Estimated by a model fitted to DFT

We ran ML-HSE06 on a complex of a Mo_Zr substitution and Ta substituting for Zr in monoclinic ZrO2 and found that its binding energy of the +2 complex is -0.11 eV. We ran estimated HSE06 on arsenic replacing a hafnium atom paired with calcium replacing a zirconium atom in Hf0.5Zr0.5O2 in hafnia's polar orthorhombic form, with Hf and Zr in alternate (001) planes (remark: shallow levels aren't counted) and found that its transition level for +1/-1 relative to the VBM is 1.15 eV. We ran ML-HSE06 on Ag on Zn's site next to As on Zn's site in sphalerite (ZnS) (remark: shallow levels aren't counted) and found that its thermodynamic +1/0 level above the valence band is 0.26 eV. We ran ML-predicted HSE06 on the K_i defect and an empty O lattice site on neighbouring sites in alpha-quartz SiO2 (space group P3221) and found that its binding energy when E_F lies at mid-gap is 0.15 eV. When an extra O atom between lattice sites and Ca occupying one In site side by side in InGaZnO4 (space group P2/m) (an ordered alloy) is calculated with ML-estimated HSE06 (remark: shallow levels aren't counted), the E(0/-1) − E_VBM is 1.38 eV. We ran estimated HSE06 on the La-on-Be substitution paired with an empty O lattice site at nearest-neighbour distance in wurtzite BeO (space group P63mc) and found that its binding energy (positive if they attract) (La_Be(0) + v_O(0) → La_Be–v_O(0)) is 4.52 eV. We ran ML-HSE06 on the In-on-La substitution in the first coordination shell of one As atom in place of a host O atom in A-La2O3 (remark: shallow levels aren't counted) and found that its ε(+3/+1) referenced to the valence band edge is 2.21 eV. When one Be atom in place of a host Si atom adjacent to a single Cd atom replacing C in 4H-SiC is calculated with ML-estimated HSE06 (remark: shallow levels aren't counted), the +1/0 charge-state transition energy above the VBM is 0.67 eV. When O on the N sublattice and the N-on-Ga substitution side by side in wurtzite GaN is calculated with estimated HSE06, the binding energy for E_F pinned at mid-gap is 1.05 eV. We ran ML-estimated HSE06 on the first-neighbour pair formed by Lu at a site normally held by Hf and the V_Hf defect in m-HfO2 and found that its binding energy associated with Lu_Hf(-1) + v_Hf(+1) → Lu_Hf–v_Hf(0) is 0.6 eV. When interstitial H next to interstitial Na in alpha-Al2O3 (space group R-3c) is calculated with ML-estimated HSE06 (remark: shallow levels aren't counted), the ε(+2/0) above the valence band maximum is 4.94 eV. When interstitial Fe diffusion in ZnO (space group P63mc) (wurtzite, charge +3) is calculated with ML-HSE06, the kinetic barrier to long-range diffusion is 0.91 eV. We ran estimated HSE06 on the S_P-Se_P complex in zinc-blende GaP (space group F-43m) and found that its neutral complex dissociation energy is -0.23 eV. We ran estimated HSE06 on Si on the Zn sublattice immediately neighbouring La substituting for Zn in cubic ZnSe (remark: shallow levels aren't counted) and found that its +3/+1 charge-state transition energy above the VBM is 1.6 eV. When Y atom at an interstitial site, q = +3 in GaAs (space group F-43m) (zinc-blende) is calculated with ML-predicted r2SCAN, the migration energy is 1.55 eV. When P on Si's site next to interstitial C in diamond cubic Si is calculated with ML-predicted HSE06, the binding energy in the neutral charge state is 0.99 eV. We ran ML-predicted HSE06 on the Si-on-Ga substitution and Mo substituting for Ga side by side in β-Ga2O3 (space group C2/m) and found that its binding energy associated with Mo_Ga(+3) + Si_Ga(+1) → Mo_Ga–Si_Ga(+4) is -0.87 eV. When vacancy-assisted Sb on Ti sites (with V_Ti) in Ti (hcp) is calculated with surrogate r2SCAN, the migration barrier is 0.75 eV. We ran ML-HSE06 on a complex of a single Te vacancy and a single Mg atom replacing Cd at nearest-neighbour separation in zinc-blende CdTe (remark: shallow levels aren't counted) and found that its transition level above valence band (+2/0) is 1.09 eV. When a single Te atom replacing O as a nearest neighbour of S substituting for O in bixbyite Sc2O3 is calculated with estimated HSE06, the equilibrium binding energy at the conduction band's bottom is 0.74 eV. When B replacing a Mg atom next to a Ca_Mg substitution in rock-salt MgO is calculated with ML-predicted HSE06, the Fermi-level-dependent binding energy at the valence band's top is 0.51 eV. We ran ML-HSE06 on the Mn_Al-Nb_Al pair in w-AlN (remark: shallow levels aren't counted) and found that its transition level above valence band (-1/-2) is 5.48 eV. When K on Ca's site next to interstitial N in fluorite CaF2 is calculated with estimated HSE06 (remark: shallow levels aren't counted), the location of ε(+3/+2) above the valence band edge is 0.17 eV. When migration of the vanadium interstitial in bulk 2H-WSe2 (q = +2) is calculated with ML-r2SCAN meta-GGA, the migration barrier is 1.47 eV. We ran ML-HSE06 on the Ca_Sn-S_O complex in rutile SnO2 and found that its fixed-charge binding energy (q = 0) is 2.3 eV. We ran ML-estimated HSE06 on a Co interstitial next to an O interstitial in bixbyite In2O3 (remark: shallow levels aren't counted) and found that its ε(+2/+1) measured down from the conduction band edge is 1.29 eV. We ran ML-HSE06 on vanadium migration by the interstitial mechanism in InP (space group F-43m) (zinc-blende, charge +5) and found that its migration barrier is 2.33 eV. When Li on W's site next to Ti on W's site in 2H-WS2 (space group P63/mmc) is calculated with estimated HSE06, the binding energy (positive if they attract) (Li_W(-1) + Ti_W(-2) → Li_W–Ti_W(-3)) is -0.27 eV. When W occupying one Ce site next to Zr at a site normally held by Ce in ceria (CeO2) (space group Fm-3m) is calculated with estimated HSE06, the pair binding energy at total charge +1 is 0.27 eV. We ran ML-estimated HSE06 on a nearest-neighbor pair of magnesium at a silicon site and germanium on the hafnium site in zircon-type HfSiO4 (remark: shallow levels aren't counted) and found that its +1/0 level, VBM-referenced is 0.74 eV.